Estimated by a model fitted to DFT

| formula | theory | remark | work of separation [J/m²] |
|---|---|---|---|
| Cmcm TaB(010) on P4/mmm TlAlF4(001) | surrogate r2SCAN+rVV10 | this method failed a lab check: work of separation | 0.66 |
| Ir$_{3}$Si(101)/TaIr$_{3}$(100) | surrogate r2SCAN+rVV10 | - | 5.99 |
| ZrRu(110)/HfH$_{2}$(101) | surrogate r2SCAN+rVV10 | - | 2.94 |
| Pm-3m HfIr3(111) on I41/amd ScPO4(110) | surrogate r2SCAN+rVV10 | this method failed a lab check: work of separation | 1.49 |
| MgS(100)/NaAlF$_{4}$(010) | surrogate r2SCAN+rVV10 | - | 0.33 |
| SrNiF$_{6}$(11$\bar{2}$0)/Li$_{3}$TaO$_{4}$(001) | surrogate r2SCAN+rVV10 | - | 0.86 |
| Al(100)/RbErO$_{2}$(0001) | surrogate r2SCAN+rVV10 | this method failed a lab check: work of separation | 0.29 |
| P4/mcc TaTe4(100) on Cmcm NbB(010) | surrogate r2SCAN+rVV10 | - | 2.83 |
| C2/m Pt3Si(10-1) on Cmcm Hf3AlN(001) | surrogate r2SCAN+rVV10 | - | 4.35 |
| ZrGe$_{2}$(010)/Ni$_{2}$Ge(001) | surrogate r2SCAN+rVV10 | - | 3.9 |
| Tb(10$\bar{1}$0)/MoN(10$\bar{1}$0) | surrogate r2SCAN+rVV10 | - | 3.69 |
| Fm-3m DyH2(111) on Fd-3m PrMg2(111) | surrogate r2SCAN+rVV10 | - | 1.44 |